Values estimated by a neural network (not simulated directly):

C11H15InO2 (P21) / ML-r²SCAN+rVV10 / electron band mass: 4.7 m_0
MgSnAs2 (No. 122) / ML-DFT-r2SCAN / average linear thermal expansion coefficient at 300 K: 5.1 ×10⁻⁶ K⁻¹
CsPa(SO4)2 (No. 14) / ML-DFT-HSE06 / estimated E_gap: 2.98 eV
Rh5Pd2Bi (I4/mcm), neutral Pd vacancy, Pd-rich / ML-DFT-r2SCAN / formation energy E_f: 0.96 eV